Machine-learning estimates, not calculations

crystal, space group, case, method, "binding energy ((La_{C}–Naᵢ)••• from La_{C}•• + Naᵢ•, positive = bound) [eV]"
4H-SiC, P63mc, La on C's site next to interstitial Na, estimated HSE06, -0.09